Here, GaAs5S9 has an ML-estimated volume per atom of 22.4 Å³.